Machine-learning estimates, not calculations

O migration by the vacancy mechanism in SiC in F-43m (3C, on C's site, paired with a vacancy of C, charge 0) was studied in surrogate r²SCAN, where its migration barrier equals 3.91 eV.
Sn migration by the interstitial mechanism in La2O3 in P-3m1 (hexagonal, charge +2) was studied in ML-predicted r²SCAN, where its migration barrier equals 1.09 eV.
Migration of the Nb$_{Ag}$–V$_{Ag}$ pair in fcc Ag was studied in surrogate r²SCAN, where its migration barrier equals 0.64 eV.
Migration of the Mo$_{N}$–V$_{N}$ pair in rock-salt TiN was studied in ML-predicted r²SCAN, where its migration barrier equals 3.7 eV.
Migration of the C$_{O}$–V$_{O}$ pair in rutile SnO$_2$ (doubly negative) was studied in ML-predicted r²SCAN, where its migration barrier equals 3.04 eV.
Within ML-estimated r²SCAN, F migration by the interstitial mechanism in SiO2 in P3221 (α-quartz, charge +1) is found to have a migration barrier of 1.13 eV.
Diffusion of interstitial cadmium in hexagonal BN (doubly positive) was studied in ML-estimated HSE06, where its migration barrier equals 0.27 eV.
Diffusion of interstitial tantalum in tetragonal ZrO$_2$ (doubly positive) was studied in ML-predicted r²SCAN, where its migration barrier equals 1.95 eV.
Within ML-HSE06, Hf migration by the interstitial mechanism in CdTe in F-43m (zinc-blende, charge +1) is found to have a migration barrier of 1.32 eV.
Within surrogate HSE06, diffusion of interstitial tantalum in bixbyite Sc$_2$O$_3$ (triply positive) is found to have a migration barrier of 2.4 eV.
Within surrogate r²SCAN, Sr migration by the interstitial mechanism in Al2O3 in R-3c (corundum, charge +2) is found to have a migration barrier of 3.05 eV.
Within ML-predicted HSE06, diffusion of interstitial molybdenum in wurtzite ZnO (singly positive) is found to have a migration barrier of 0.92 eV.
Migration of the Y$_{Hf}$–V$_{Hf}$ pair in monoclinic HfO$_2$ (net charge -5) was studied in ML-predicted HSE06, where its migration barrier equals 2.69 eV.
Within ML-predicted HSE06, migration of the Bi$_{C}$–V$_{C}$ pair in diamond-cubic C (net charge 0) is found to have a migration barrier of 10.47 eV.
Diffusion of interstitial silver in orthorhombic Si$_2$N$_2$O (doubly positive) was studied in ML-predicted HSE06, where its migration barrier equals 0.63 eV.
Diffusion of interstitial nitrogen in garnet Al$_5$Y$_3$O$_{12}$ (singly positive) was studied in surrogate HSE06, where its migration barrier equals 1.44 eV.